compound  theory  remark  density [g/cm³]
amorphous SiO2–La2O3–Al2O3 (51.9 mol% SiO2, 24.4 mol% La2O3, 23.7 mol% Al2O3)  ML-r²SCAN+rVV10  a learned potential made the glass  4.12
amorphous Hf36B32P32 (at.%)  ML-r2SCAN meta-GGA  a learned potential made the glass  9.14